Task: estimate the ML-DFT (r2SCAN) result for Mg4SnB2 (space group C2/m).
Answer: electron-phonon resistivity at 300 K 16 μΩ cm